Estimated by a model fitted to DFT

{"compound": "4H-silicon carbide", "system": "vanadium diffusing interstitially, 1+ charge state", "method": "ML-r²SCAN", "migration barrier [eV]": 3.01}
{"compound": "zinc-blende GaP", "space_group": "F-43m", "system": "Be at a site normally held by Ga with the Be_Ga substitutional defect as its nearest neighbour", "method": "surrogate HSE06", "binding energy for all-neutral constituents [eV]": -0.4}